Estimates, from a fitted model

Typical ML-estimated high-frequency dielectric constant of Si0.72Ge0.28 (space group Ia-3, #206): 12.3
Typical ML-estimated highest Γ-point phonon frequency of Na2TiFeNb3O12: 850 cm⁻¹
Typical ML-estimated energy gap of K2SnRb2S4: 2.85 electron-volts
Typical ML-estimated highest Γ-point phonon frequency of PH3O8: 2700 cm⁻¹
Typical ML-estimated energy gap of Hg4ZnAl2Te8: 1.09 electron-volts
Typical ML-estimated formation energy of TbOF: -4.3 eV/at.
Typical ML-estimated atomic volume Ω of Li2SnP2O8: 11.14 Å³/atom
Typical ML-estimated energy gap of CsNaZrO3: 4.75 electron-volts